Approximate values from a learned model (not first-principles results):

## SrSb$_2$S$_4$ (space group Cmcm, orthorhombic)
ML-r²SCAN+rVV10 results
hole mass: 0.39 m₀